ML-HSE06 with spin–orbit coupling gives a ZnSe$_{0.875}$S$_{0.125}$/Hg$_{0.3125}$Zn$_{0.6875}$S$_{0.5}$O$_{0.5}$ heterostructure on a (001) InP substrate (remark: this method failed a lab check) an E$_v$(ZnS$_{0.125}$Se$_{0.875}$) - E$_v$(Hg$_{0.3125}$Zn$_{0.6875}$S$_{0.5}$O$_{0.5}$) of 0.12 eV.